AcB2O6Rb3 in P-1, temperature: 300 K | ML-r2SCAN meta-GGA | lattice thermal conductivity κ_pure of isotopically pure material 0.70 W m-1 K-1